# Values estimated by a neural network for possibly hypothetical materials

Crystal & Method & Remark & Formation energy relative to the pure elements [eV/atom] \\
\hline
non-crystalline TaGeSiSe (atomic ratio Ta:Ge:Si:Se = 39:32:14:15) & ML-r2SCAN+rVV10 & a learned potential made the glass & -0.22 \\
amorphous Al54B31Si15 oxide & ML-r2SCAN+rVV10 & a learned potential made the glass & -2.94 \\
non-crystalline Si₂₀Zr₁₃.₃O₆₆.₇ & ML-r2SCAN+rVV10 & a learned potential made the glass & -3.20 \\
non-crystalline Ta₁₅.₄Ge₈.₆Sn₄Si₂.₈O₆₉.₂ & ML-r2SCAN+rVV10 & a learned potential made the glass & -2.51 \\
non-crystalline MgTeSe (atomic ratio Mg:Te:Se = 9:27:64) & ML-r2SCAN+rVV10 & a learned potential made the glass & -0.06 \\
amorphous Si92Al8 oxynitride with 16% N & ML-r2SCAN+rVV10 & a learned potential made the glass & -2.61 \\
amorphous Zr29Ti58Se13 & ML-r2SCAN+rVV10 & a learned potential made the glass & -0.31 \\
non-crystalline AsSbTeS (atomic ratio As:Sb:Te:S = 17:22:26:35) & ML-r2SCAN+rVV10 & a learned potential made the glass & -0.05 \\
non-crystalline SiOH (atomic ratio Si:O:H = 73:9:18, mass density 2.402 g cm⁻³) & ML-r2SCAN+rVV10 & a learned potential made the glass & -0.13 \\
non-crystalline Zr₁₅.₅Ge₈.₁Ta₅.₈Te₂.₉O₆₇.₆ & ML-r2SCAN+rVV10 & a learned potential made the glass & -2.84 \\
non-crystalline Sn₁₉.₈Al₉In₇.₂O₆₄ & ML-r2SCAN+rVV10 & a learned potential made the glass & -2.08 \\
non-crystalline Al₂₆.₁Zn₁₇.₄O₅₆.₅ & ML-r2SCAN+rVV10 & a learned potential made the glass & -2.65 \\
non-crystalline Nb–Si–B–O–N (21.2 at.% Nb, 6.2 at.% Si, 3.7 at.% B, 64 at.% O and 4.8 at.% N) & ML-r2SCAN+rVV10 & a learned potential made the glass & -2.70 \\
non-crystalline Hf₂₉.₁Sr₃.₈Si₁.₇O₆₅.₄ & ML-r2SCAN+rVV10 & a learned potential made the glass & -3.68 \\
non-crystalline Ta₂₄Y₃.₆Al₂.₇O₆₉.₆ & ML-r2SCAN+rVV10 & a learned potential made the glass & -3.14 \\
non-crystalline Al₂₂.₂Te₁₃Ge₁.₉O₆₃ & ML-r2SCAN+rVV10 & a learned potential made the glass & -2.30 \\
amorphous S42Se58 & ML-r2SCAN+rVV10 & a learned potential made the glass & 0.10 \\
non-crystalline Ti₂₁Hf₉.₅Al₃.₄O₆₆.₁ & ML-r2SCAN+rVV10 & a learned potential made the glass & -3.42 \\
non-crystalline La₁₅.₃Ta₁₁.₂Ti₇.₅O₆₆ & ML-r2SCAN+rVV10 & a learned potential made the glass & -3.49 \\
a-FeBiSnP (atomic ratio Fe:Bi:Sn:P = 80:4:4:12) & ML-DFT-r2SCAN & a learned potential made the glass & 0.04 \\
amorphous Ge54As13Se24S9 & ML-r2SCAN+rVV10 & a learned potential made the glass & -0.03 \\
amorphous Si76Ca14H5Ba5 at 2.493 g/cm³ & ML-r2SCAN+rVV10 & a learned potential made the glass & -0.05 \\
amorphous Sb27As13Te60 & ML-r2SCAN+rVV10 & a learned potential made the glass & 0.05 \\
non-crystalline GeTeSe (atomic ratio Ge:Te:Se = 5:16:79) & ML-r2SCAN+rVV10 & a learned potential made the glass & 0.06 \\
non-crystalline In₂₁Si₁₁.₁W₃.₆O₆₄.₃ & ML-r2SCAN+rVV10 & a learned potential made the glass & -2.23 \\
amorphous Nb10La5Sb11Te74 & ML-r2SCAN+rVV10 & a learned potential made the glass & -0.15 \\
amorphous In73Sr21Zr6 oxide & ML-r2SCAN+rVV10 & a learned potential made the glass & -2.15 \\
non-crystalline AsSbTe (atomic ratio As:Sb:Te = 21:8:71) & ML-r2SCAN+rVV10 & a learned potential made the glass & 0.10 \\
non-crystalline Ta₂₀.₄Nb₇.₂Zr₁.₁O₇₁.₃ & ML-r2SCAN+rVV10 & a learned potential made the glass & -3.00 \\
non-crystalline Ca₄₅.₄Na₆.₂O₄₈.₅ & ML-r2SCAN+rVV10 & a learned potential made the glass & -2.79 \\
non-crystalline Si–Ca–O–N (34 at.% Si, 5.5 at.% Ca, 34.5 at.% O and 26 at.% N) & ML-r2SCAN+rVV10 & a learned potential made the glass & -2.14 \\
non-crystalline SiTeSe (atomic ratio Si:Te:Se = 19:69:12) & ML-r2SCAN+rVV10 & a learned potential made the glass & -0.01 \\